Values estimated by a neural network (not first-principles results).

ML-r²SCAN+rVV10 predicts that tetragonal ordered Si0.5Sn0.5 (space group P4/mmm, no. 123) has a shear modulus of 23.5 GPa.

ML-r2SCAN meta-GGA predicts that triclinic Zr15ReO32 (space group P1, no. 1) has a shear modulus of 92 GPa.

ML-r2SCAN meta-GGA gives cubic Sc3Al2N (space group P4_132, no. 213) a shear modulus of 79 GPa.

ML-r2SCAN meta-GGA predicts that triclinic Ba2MgCuAg16Au8 (space group P1, no. 1) has a shear modulus of 22.9 GPa.

ML-r2SCAN meta-GGA gives trigonal Hf4In2CuN5 (space group P3m1, no. 156) a shear modulus of 75 GPa.

ML-r²SCAN+U predicts that monoclinic BaV3Co3P6O22 (space group Cm, no. 8) has a shear modulus of 54 GPa.

ML-r²SCAN+rVV10 gives Ca3GdH4Br4 (space group P2/c) a shear modulus of 18.0 GPa.

ML-r2SCAN meta-GGA gives trigonal CoNi2Bi3 (space group P-3m1, no. 164) a shear modulus of 36.8 GPa.

ML-r2SCAN meta-GGA predicts that monoclinic CoNi3Cd5 (space group Cm, no. 8) has a shear modulus of 32.7 GPa.

ML-r2SCAN meta-GGA gives GeSb3O6 (space group P21) a shear modulus of 17.7 GPa.

ML-r²SCAN+rVV10 predicts that BaAl2Bi2 (space group R-3m) has a shear modulus of 24.2 GPa.

ML-r2SCAN meta-GGA gives rhombohedral AgIn4SiS8 (space group R3m, no. 160) a shear modulus of 19.6 GPa.

ML-r²SCAN+rVV10 predicts that trigonal Zn3ZrS5 (space group P31m, no. 157) has a shear modulus of 27.7 GPa.

ML-r²SCAN+rVV10 gives Ra2Sr4TiCO10 (space group Pc) a shear modulus of 46.2 GPa.

ML-r2SCAN meta-GGA gives hexagonal Hf3Rh2Sn3 (space group P-62m, no. 189) a shear modulus of 58 GPa.

ML-r2SCAN meta-GGA gives Ti3V5Al (space group Imm2) a shear modulus of 46.6 GPa.